Machine-learning estimates, not calculations

* film of Pm-3m HfRu(110) on Pnma Mg2SiO4(010): estimated r²SCAN+rVV10 (remark: this method failed a lab check: work of separation) work of separation 1.97 J/m²
* film of Fm-3m Al(100) on P6_422 TaSi2(0001): estimated r²SCAN+rVV10 work of separation 2.96 J/m²
* film of P4/mcc NbTe4(100) on P6_3/mmc PdTe(10-10): estimated r²SCAN+rVV10 work of separation 0.41 J/m²
* film of P4_2/mnm ZnF2(110) on Cmc2_1 Ag2GeS3(110): estimated r²SCAN+rVV10 work of separation 0.63 J/m²
* film of P6_3mc MgTe(10-10) on P2_12_12_1 BaSiO3(001): estimated r²SCAN+rVV10 work of separation 0.63 J/m²
* film of F-43m SiGe(110) on Cc Cu2SiSe3(010): estimated r²SCAN+rVV10 work of separation 1.92 J/m²
* film of Sr(111) on Al-terminated γ-LiAlO2-type LiAlO2(101): estimated r²SCAN+rVV10 (remark: this method failed a lab check: a work of adhesion's change between two substrates) work of separation 1.65 J/m²
* film of Cmcm V2B3(111) on P4/nmm LaSF(001): estimated r²SCAN+rVV10 (remark: this method failed a lab check: work of separation) work of separation 1.26 J/m²
* F-43m InSb(100) on I-42d CuPN2(101): estimated r²SCAN+rVV10 work of separation 1.63 J/m²
* C2/c Pd5B2(100) on P213 RhSi(111): estimated r²SCAN+rVV10 work of separation 3.11 J/m²
* film of Pm-3m TaIr3(100) on Cmcm CrB(010): estimated r²SCAN+rVV10 work of separation 5.5 J/m²
* film of Fm-3m Al(111) on P2/c InNbO4(110): estimated r²SCAN+rVV10 (remark: this method failed a lab check: work of separation) work of separation 1.53 J/m²